Compound & Symmetry & Case & Functional & Remark & (0/+1) thermodynamic transition level above the valence band edge [eV] \\
\hline
Na6Ca6Al2AsP7 & Imm2 & P vacancy & ML-r2SCAN+rVV10 with HSE06 band edges & further charges may be stable & 1.68 \\